Estimates for ideal, clean interfaces

At the ML-r2SCAN+rVV10 level, ThIr₅(11-21) with an YZn(110) overlayer shows a work of separation of 4.04 J/m².
According to ML-r2SCAN+rVV10, ScSb(100) with a TaB(001) overlayer has a work of separation of 2.51 J/m².
At the ML-r2SCAN+rVV10 level, an Au(111) coating on M′-fergusonite-type YTaO₄(−111) (remark: this method failed a lab check: a work of adhesion's change between two substrates) shows a work of separation of 0.58 J/m².
At the ML-r2SCAN+rVV10 level, Tl₂PtCl₆(111) with a HfTe₂(0001) overlayer (remark: this method failed a lab check: work of separation) shows a work of separation of 0.29 J/m².
At the ML-r2SCAN+rVV10 level, trigonal SiO₂(01-11) with a WC(11-20) overlayer (remark: this method failed a lab check: work of separation) shows a work of separation of 1.95 J/m².
At the ML-r2SCAN+rVV10 level, P-3m1 Ni2In3(01-11) on Cmcm SnSe(010) (remark: this method failed a lab check: work of separation) shows a work of separation of 0.9 J/m².
According to ML-r2SCAN+rVV10, Tl(0001) on SiO2(110) (rutile structure) (remark: this method failed a lab check: a work of adhesion's change between two substrates) has a work of separation of 0.63 J/m².
According to ML-r2SCAN+rVV10, LaNi₂(110) with an YNi₂(100) overlayer has a work of separation of 2.9 J/m².